ML estimates for real and hypothetical materials.

Calculations on the tetragonal Pa3SnTe4(110) surface [P4/mmm, No. 123] with ML-r2SCAN+rVV10 yield an isotropic part of the surface stress tensor (positive for tension) of 1.0 N/m.
Calculations on the orthorhombic CaMnO2(211) surface [Pnma, No. 62] with ML-r2SCAN yield an isotropic part of the surface stress tensor (positive for tension) of 0.8 N/m.
Calculations on the monoclinic HfTi5N6(010) surface [C2/m, No. 12] with ML-r2SCAN+rVV10 yield an isotropic part of the surface stress tensor (positive for tension) of 2.7 N/m.
With ML-r2SCAN, we obtain for the tetragonal CaZnAsF(102) surface [P4/nmm, No. 129] an isotropic part of the surface stress tensor (positive for tension) of 1.0 N/m.
With ML-r2SCAN, we obtain for the monoclinic Co4GeP3(100) surface [Pm, No. 6] an isotropic part of the surface stress tensor (positive for tension) of 1.7 N/m.
With ML-r2SCAN, we obtain for the cubic PuNi2(111) surface [Fd-3m, No. 227] an isotropic part of the surface stress tensor (positive for tension) of 2.5 N/m.
Calculations on the (-111) surface of MgCdS2 [P1] with ML-r2SCAN yield an isotropic part of the surface stress tensor (positive for tension) of 0.1 N/m.
With ML-r2SCAN+rVV10, we obtain for the cubic rubidium hexachlorozirconate(111) surface [Fm-3m, No. 225] an isotropic part of the surface stress tensor (positive for tension) of 0.0 N/m.
With ML-r2SCAN, we obtain for the orthorhombic copper(130) surface [Ibam, No. 72] an isotropic part of the surface stress tensor (positive for tension) of 1.8 N/m.
Calculations on the orthorhombic CeSi3Te2O2(110) surface [Cmmm, No. 65] with ML-r2SCAN+rVV10 yield an isotropic part of the surface stress tensor (positive for tension) of 0.2 N/m.
With ML-r2SCAN, we obtain for the (10-1) surface of Cs2LiCo(CN)6 [P21/c] an isotropic part of the surface stress tensor (positive for tension) of 0.0 N/m.
Calculations on the rhombohedral Ti4FeC5(01-15) surface [R-3m, No. 166] with ML-r2SCAN yield an isotropic part of the surface stress tensor (positive for tension) of 3.0 N/m.
Calculations on the tetragonal TmPd2Sn2(103) surface [I4/mmm, No. 139] with ML-r2SCAN yield an isotropic part of the surface stress tensor (positive for tension) of 1.6 N/m.
With ML-r2SCAN+rVV10, we obtain for the monoclinic C4H14ZnBr4N2(001) surface [P2_1/c, No. 14] an isotropic part of the surface stress tensor (positive for tension) of 0.1 N/m.
With ML-r2SCAN, we obtain for the cubic AuPd(110) surface [Pm-3m, No. 221] an isotropic part of the surface stress tensor (positive for tension) of 2.3 N/m.
Calculations on the (010) surface of PtSeF2 [Pca21] with ML-r2SCAN+rVV10 yield an isotropic part of the surface stress tensor (positive for tension) of 0.1 N/m.
Calculations on the monoclinic GaAlO3(001) surface [C2/m, No. 12] with ML-r2SCAN yield an isotropic part of the surface stress tensor (positive for tension) of -1.0 N/m.
Calculations on the tetragonal TmFe4B4(100) surface [P4_2/nmc, No. 137] with ML-r2SCAN yield an isotropic part of the surface stress tensor (positive for tension) of 1.3 N/m.
With ML-r2SCAN, we obtain for the (01-11) surface of Li2CaAs [P-3m1] an isotropic part of the surface stress tensor (positive for tension) of 0.5 N/m.
With ML-r2SCAN, we obtain for the hexagonal Gd4TiN2O12(12-30) surface [P-6, No. 174] an isotropic part of the surface stress tensor (positive for tension) of 1.0 N/m.
Calculations on the hexagonal CuP(0001) surface [P-6m2, No. 187] with ML-r2SCAN yield an isotropic part of the surface stress tensor (positive for tension) of 1.2 N/m.
Calculations on the (10-11) surface of LaTiMn6Ga3Ge7 [P6/mmm] with ML-r2SCAN yield an isotropic part of the surface stress tensor (positive for tension) of 0.9 N/m.
With ML-r2SCAN, we obtain for the tetragonal HfCuSiBi(102) surface [P4/nmm, No. 129] an isotropic part of the surface stress tensor (positive for tension) of 1.7 N/m.
Calculations on the (03-2) surface of Tl4Cd3In2Si2GeP12 [P-1] with ML-r2SCAN+rVV10 yield an isotropic part of the surface stress tensor (positive for tension) of 0.4 N/m.
Calculations on the (100) surface of NaK2TaS4 [P-42m] with ML-r2SCAN yield an isotropic part of the surface stress tensor (positive for tension) of 0.1 N/m.
With ML-r2SCAN, we obtain for the (001) surface of Rb2NaNpF6 [P-1] an isotropic part of the surface stress tensor (positive for tension) of 0.0 N/m.
Calculations on the (01-12) surface of Sr2RaC6O6N6 [R-3] with ML-r2SCAN yield an isotropic part of the surface stress tensor (positive for tension) of 0.4 N/m.
With ML-r2SCAN, we obtain for the orthorhombic Ca3Pd3Zn(001) surface [Cmcm, No. 63] an isotropic part of the surface stress tensor (positive for tension) of 0.7 N/m.
With ML-r2SCAN, we obtain for the monoclinic La4IrIn(110) surface [C2/c, No. 15] an isotropic part of the surface stress tensor (positive for tension) of 0.6 N/m.
Calculations on the orthorhombic dizirconium carbide(211) surface [Pnnm, No. 58] with ML-r2SCAN yield an isotropic part of the surface stress tensor (positive for tension) of 1.6 N/m.
With ML-r2SCAN, we obtain for the hexagonal Mg3Sc6Mn2Al9Ag4(11-20) surface [P-6m2, No. 187] an isotropic part of the surface stress tensor (positive for tension) of 0.9 N/m.
Calculations on the (102) surface of Zr2Nb [P4/nmm] with ML-r2SCAN yield an isotropic part of the surface stress tensor (positive for tension) of 1.5 N/m.